compound, symmetry, theory, predicted band gap [eV]
K2InMnCl8, P-1, ML-hybrid DFT (HSE06), 2.3